These calculated values have been blurred a little, so none is exact.

Method: approximate r2SCAN meta-GGA; property: interfacial segregation energy (Ge bulk reference); structure: interstitial O at the Ge/Si0.25Ge0.75(001) interface (0.79×10¹⁴ atoms/cm²) (remark: the alloy is an ordered stand-in); value: about -1.87 eV.
As for the AlAs/GaAs(001) heterojunction with an interfacial F interstitial (1.56×10¹⁴ atoms/cm²), the interface segregation energy with respect to a bulk-like site in AlAs with approximate HSE06 hybrid DFT comes out at about -0.16 eV.
Estimated interface segregation energy with respect to a bulk-like site in AlN for arsenic occupying the nitrogen site at the boundary between the AlN layer and the underlying GaN(0001) (0.71×10¹⁴ atoms/cm²) (approximate r2SCAN meta-GGA): -1.41 eV.
In the case of boron occupying the germanium site at the interface of GaAs grown on (001)-oriented germanium (1.55×10¹⁴ atoms/cm²), the interfacial segregation energy (Ge bulk reference) from approximate r2SCAN meta-GGA is 0.0 eV.
Result for selenium occupying the arsenic site at the boundary between the Al0.25Ga0.75As layer and the underlying GaAs(001) (0.78×10¹⁴ atoms/cm²), approximate r2SCAN meta-GGA level, interface segregation energy with respect to a bulk-like site in GaAs: -0.07 eV.
With approximate r2SCAN meta-GGA, the interfacial segregation energy (Si bulk reference) for bismuth substituted for germanium or silicon at the interface of Si0.5Ge0.5 grown on Si(110) (1.19×10¹⁴ atoms/cm²) (remark: the alloy is an ordered stand-in) is about -0.1 eV.
Within the approximate HSE06 hybrid DFT approximation, the interface segregation energy with respect to a bulk-like site in Si0.75Ge0.25 for tin substituted for germanium or silicon at the interface of Si0.75Ge0.25 grown on Si(001) (1.69×10¹⁴ atoms/cm²) (remark: the alloy is an ordered stand-in) takes the value 0.0 eV.
The approximate HSE06 hybrid DFT value of the interface segregation energy with respect to a bulk-like site in In0.5Ga0.5P for Ge replacing Al, Ga or In at the interface of In0.5Al0.5P grown on (001) In0.5Ga0.5P (1.55×10¹⁴ atoms/cm²) is 0.0 eV.
The table lists the approximate r2SCAN meta-GGA interfacial segregation energy (Si bulk reference) for O as an interstitial at the interface of Si0.5Ge0.5 on Si(111) (1.95×10¹⁴ per cm²) (remark: the alloy is an ordered stand-in) as about -0.3 eV.
Approximate r2SCAN meta-GGA interface segregation energy with respect to a bulk-like site in In0.5Ga0.5P for antimony occupying the phosphorus site at the boundary between the In0.5Al0.5P layer and the underlying In0.5Ga0.5P(001) (1.55×10¹⁴ atoms/cm²): about 0.05 eV.
Density functional theory with approximate r2SCAN meta-GGA puts the interface segregation energy with respect to a bulk-like site in Al0.5Ga0.5As for Sb in place of As at the interface of Al0.5Ga0.5As on GaAs(001) (1.56×10¹⁴ per cm²) at -0.2 eV.
In this work, the interface segregation energy with respect to a bulk-like site in AlAs for antimony occupying the arsenic site at the boundary between the AlAs layer and the underlying GaAs(001) (1.56×10¹⁴ atoms/cm²) at the approximate r2SCAN meta-GGA level is -0.27 eV.
